Machine-learning estimates, not calculations

ML-r2SCAN+rVV10 predicts that a Sr(111) coating on Ta-ended ε-Fe2N-structured Ta2N(0001) (remark: this method has passed no lab check, and failed one on pairs that react) has a work of separation of 2.3 J/m².

ML-r2SCAN+rVV10 predicts that a film of W2B(211) on Ga(111) has a work of separation of 3.24 J/m².

ML-r2SCAN+rVV10 gives a film of HfMo2(110) on HgF2(110) (remark: this method failed a lab check: work of separation) a work of separation of 4.97 J/m².

ML-r2SCAN+rVV10 predicts that a film of Ti3SiC2(0001) on NbRh3(111) has a work of separation of 5.12 J/m².

ML-r2SCAN+rVV10 gives a film of RbLuO2(0001) on YPO4(100) a work of separation of 0.45 J/m².

ML-r2SCAN+rVV10 predicts that a film of YSi(010) on CrB(021) has a work of separation of 3.32 J/m².

ML-r2SCAN+rVV10 gives Imm2 Cu2GeTe3(121) on P63/mmc Os(0001) a work of separation of 2.5 J/m².

ML-r2SCAN+rVV10 gives a film of SrMg2N2(10-11) on CuAlTe2(110) a work of separation of 0.92 J/m².